Estimated by a model fitted to DFT

[ML-estimated HSE06] 2H-WSe2 in P63/mmc, As substitutional on Se complexed with O in an interstitial position: binding energy (positive if they attract) (between neutral defects) = 0.31 eV
[estimated HSE06] beta-Si3N4 in P63/m, Ag on Si's site next to a vacancy of Si: binding energy (positive if they attract) (Ag_Si(+1) + v_Si(0) → Ag_Si–v_Si(+1)) = 2.74 eV
[estimated HSE06] C in Fd-3m, Pt on C's site next to S on C's site: binding energy (positive if they attract) (Fermi level at mid-gap) = 3.67 eV
[estimated HSE06] InGaZnO4 in P2/m, Cd on In's site next to Sb on In's site, an ordered alloy: binding energy (positive if they attract) (Cd_In(-1) + Sb_In(+2) → Cd_In–Sb_In(+1)) = 0.77 eV
[surrogate HSE06] hafnium oxide HfO2 in Pca21, Ca substitutional on Hf complexed with a Ta substitutional on Hf: binding energy (positive if they attract) (Ca_Hf(0) + Ta_Hf(+1) → Ca_Hf–Ta_Hf(+1)) = 0.29 eV
[ML-HSE06] hafnon (HfSiO4), W substitutional on Si complexed with Ni in an interstitial position: binding energy (positive if they attract) (Fermi level at mid-gap) = 0.8 eV
[ML-predicted HSE06] diamond cubic Si in Fd-3m, substitutional Ag complexed with substitutional C: binding energy (positive if they attract) (Ag_Si(+1) + C_Si(0) → Ag_Si–C_Si(+1)) = 0.72 eV
[ML-HSE06] 4H-SiC, B substitutional on C complexed with N in an interstitial position: binding energy (positive if they attract) (B_C(-1) + N_i(+1) → B_C–N_i(0)) = 1.85 eV
[estimated HSE06] α-quartz SiO2, Cr in an interstitial position complexed with Na in an interstitial position: binding energy (positive if they attract) (Cr_i(+1) + Na_i(+1) → Cr_i–Na_i(+2)) = -0.94 eV
[estimated HSE06] monoclinic ZrO2 in P21/c, W on Zr's site next to interstitial H: binding energy (positive if they attract) (W_Zr(0) + H_i(-1) → W_Zr–H_i(-1)) = 0.2 eV
[ML-HSE06] beta-Ga2O3 in C2/m, Ni in an interstitial position complexed with Ni in an interstitial position: binding energy (positive if they attract) (Fermi level at the conduction band's bottom) = 0.36 eV
[surrogate HSE06] C-type Sc2O3, Li substitutional on Sc complexed with a S substitutional on O: binding energy (positive if they attract) (Li_Sc(-2) + S_O(+2) → Li_Sc–S_O(0)) = 2.41 eV